{"compound": "MgB9Al", "space_group": "R-3m, #166", "system": "Mg vacancy diffusion, ion charge: 2, path: the easiest", "method": "ML-HSE06 on a learned potential's paths", "activation energy for migration [eV]": 0.96}
{"compound": "Mn2Ge3B2", "space_group": "I4/mcm, #140", "system": "B vacancy diffusion, path: the easiest", "method": "ML-r2SCAN on a learned potential's paths", "activation energy for migration [eV]": 1.16}
{"compound": "NbHSe2", "space_group": "R3m, #160", "system": "migration of the H interstitial, ion charge: 2, path: the easiest", "method": "ML-HSE06 on a learned potential's paths", "activation energy for migration [eV]": 0.61}
{"compound": "ZrSi", "space_group": "Pnma, #62", "system": "Si vacancy diffusion, path: the easiest", "method": "ML-r2SCAN on a learned potential's paths", "activation energy for migration [eV]": 0.93}
{"compound": "Mo2P3", "space_group": "C2/m, #12", "system": "migration of the Mo interstitial, ion charge: 2, path: the easiest", "method": "ML-r2SCAN+rVV10 on a learned potential's paths", "activation energy for migration [eV]": 1.07}
{"compound": "AlIn7P8", "space_group": "F-43m, #216", "system": "migration of the Al interstitial, ion charge: 3, path: the easiest", "method": "ML-r2SCAN on a learned potential's paths", "activation energy for migration [eV]": 1.57}
{"compound": "fcc Li", "system": "migration of the Li interstitial, path: the easiest", "method": "ML-r2SCAN on a learned potential's paths", "activation energy for migration [eV]": 0.01}
{"compound": "ScLiBaTe2Se", "space_group": "Cmcm, #63", "system": "Li vacancy diffusion, ion charge: 1, path: the easiest", "method": "ML-HSE06 on a learned potential's paths", "activation energy for migration [eV]": 0.87}